Approximate values from a learned model for materials that may not exist (not simulated directly):

Calculations on a Rh_In center in tetragonal AgInGeTe4 in I-4 with ML-r2SCAN+rVV10 with HSE06 band edges (remark: further charges may be stable) yield a transition level above valence band (0/-1) of 0.7 eV. With ML-r2SCAN with hybrid band edges, we obtain for 1L MoSe2 with an a-Ba2Ta2O7 overlayer (remark: a learned potential made the glass; this method failed a lab check) an electron barrier of 2.8 eV. With ML-r2SCAN+rVV10, we obtain for P63/mmc BN(0001) grown on Pbcn W2C(010) (remark: this method failed a lab check) a work of separation of 0.7 J/m². Calculations on FePt deposited on diamond(001) with ML-r2SCAN with HSE06 band edges (remark: this method failed a lab check) yield an electron barrier of 4.4 eV.